Surrogate-model predictions for known or invented materials (not first-principles results).

We ran ML-r2SCAN+rVV10 on the Ag(100)/monolayer h-BN contact and found that its unrelaxed work of separation W_sep is 0.4 J/m2.
We ran ML-r2SCAN+rVV10 on monolayer TiS3 on HfSiS and found that its unrelaxed work of separation W_sep is 0.3 J/m2.
We ran ML-r2SCAN+rVV10 on monolayer ZrS3 on TiN(100) and found that its unrelaxed work of separation W_sep is 1.3 J/m2.
When monolayer antimonene on Bi(01-12) is calculated with ML-r2SCAN+rVV10, the unrelaxed work of separation W_sep is 0.3 J/m2.
We ran ML-r2SCAN+rVV10 on the Sn(101)/monolayer α-In₂Se₃ (tetrahedral In down) contact and found that its unrelaxed work of separation W_sep is 0.3 J/m2.
We ran ML-r2SCAN+rVV10 on the TiN(100)/monolayer SnSe contact and found that its unrelaxed work of separation W_sep is 0.8 J/m2.
When monolayer α-In2Se3 (octahedral In down) on W(100) is calculated with ML-r2SCAN+rVV10, the unrelaxed work of separation W_sep is 5.5 J/m2.
When monolayer WSe2 on In(101) is calculated with ML-r2SCAN+rVV10, the unrelaxed work of separation W_sep is 0.4 J/m2.
When monolayer MoS2 on V(110) is calculated with ML-r2SCAN+rVV10, the unrelaxed work of separation W_sep is 2.6 J/m2.
When the Td-MoTe₂/monolayer Sb₂Te₃ contact is calculated with ML-r2SCAN+rVV10, the unrelaxed work of separation W_sep is 0.3 J/m2.
We ran ML-r2SCAN+rVV10 on the NbS₂/monolayer SnSe contact and found that its unrelaxed work of separation W_sep is 0.5 J/m2.
When monolayer ZrS3 on VTe2 is calculated with ML-r2SCAN+rVV10, the unrelaxed work of separation W_sep is 0.3 J/m2.
We ran ML-r2SCAN+rVV10 on monolayer GeSe on ZrSiTe and found that its unrelaxed work of separation W_sep is 0.3 J/m2.
We ran ML-r2SCAN+rVV10 on the Au(111)/monolayer PtTe₂ contact and found that its unrelaxed work of separation W_sep is 0.9 J/m2.
We ran ML-r2SCAN+rVV10 on monolayer PtS2 on Sc(0001) and found that its unrelaxed work of separation W_sep is 5.4 J/m2.
When monolayer MoSSe (Se side down) on Td-WTe2 is calculated with ML-r2SCAN+rVV10, the unrelaxed work of separation W_sep is 0.3 J/m2.
When the VSe₂/monolayer GaTe contact is calculated with ML-r2SCAN+rVV10, the unrelaxed work of separation W_sep is 0.3 J/m2.
When monolayer ZrNCl on Nb(110) is calculated with ML-r2SCAN+rVV10, the unrelaxed work of separation W_sep is 0.8 J/m2.
We ran ML-r2SCAN+rVV10 on the TiN(110)/monolayer Bi₂Te₃ contact and found that its unrelaxed work of separation W_sep is 1.4 J/m2.
We ran ML-r2SCAN+rVV10 on the AuAl₂(111)/monolayer SnSe contact and found that its unrelaxed work of separation W_sep is 1.2 J/m2.
We ran ML-r2SCAN+rVV10 on the Pd(111)/monolayer SnO contact and found that its unrelaxed work of separation W_sep is 2.3 J/m2.
We ran ML-r2SCAN+rVV10 on the ZrSiTe/monolayer ZrNCl contact and found that its unrelaxed work of separation W_sep is 0.2 J/m2.
When monolayer Sb2Te3 on TiTe2 is calculated with ML-r2SCAN+rVV10, the unrelaxed work of separation W_sep is 0.3 J/m2.
We ran ML-r2SCAN+rVV10 on monolayer MoSSe (Se side down) on PdTe2 and found that its unrelaxed work of separation W_sep is 0.3 J/m2.
We ran ML-r2SCAN+rVV10 on the Sc(0001)/monolayer InSe contact and found that its unrelaxed work of separation W_sep is 5.6 J/m2.
When monolayer arsenene on Pb(111) is calculated with ML-r2SCAN+rVV10, the unrelaxed work of separation W_sep is 0.4 J/m2.
When the Cu₃Au(111)/monolayer GaSe contact is calculated with ML-r2SCAN+rVV10, the unrelaxed work of separation W_sep is 0.6 J/m2.
We ran ML-r2SCAN+rVV10 on the Pd(111)/monolayer PtTe₂ contact and found that its unrelaxed work of separation W_sep is 1.9 J/m2.
We ran ML-r2SCAN+rVV10 on monolayer Sb2Te3 on CuZn(110) and found that its unrelaxed work of separation W_sep is 0.8 J/m2.
We ran ML-r2SCAN+rVV10 on the Tl(0001)/monolayer MoS₂ contact and found that its unrelaxed work of separation W_sep is 0.5 J/m2.
When the Cd(0001)/monolayer arsenene contact is calculated with ML-r2SCAN+rVV10, the unrelaxed work of separation W_sep is 0.4 J/m2.
When monolayer Bi2Se3 on Cr(110) is calculated with ML-r2SCAN+rVV10, the unrelaxed work of separation W_sep is 5.0 J/m2.